monoclinic samarium scandium tin germanide Sm₃Sc₂Sn₃Ge(100) slab in P2₁/c, monoclinic by ML-r2SCAN -> specific surface energy 0.99 J/m²
monoclinic Bi₃Cu₂ intermetallic in C2/m, monoclinic, (203̄) facet by ML-r2SCAN -> specific surface energy 0.33 J/m²
orthorhombic TaAlSn intermetallic in Cmcm, orthorhombic, (101) facet by ML-r2SCAN -> specific surface energy 1.32 J/m²
tetragonal HfNb₈ intermetallic in I4/mmm, tetragonal, (001) facet by ML-r2SCAN -> specific surface energy 2.17 J/m²
trigonal Fe₃GeBi₄Rh₆(0001) slab in P3̄m1, trigonal by ML-r2SCAN -> specific surface energy 0.48 J/m²
ZrTa3B4 in Pmm2, (100) surface by ML-r2SCAN -> specific surface energy 3.40 J/m²
monoclinic cobalt carbide CoC₄(010) slab in C2/m, monoclinic by ML-PBEsol -> specific surface energy 1.15 J/m²
rhombohedral zirconium manganese oxide ZrMnO₃(0001) slab in R3̄, rhombohedral by ML-r2SCAN -> specific surface energy 0.79 J/m²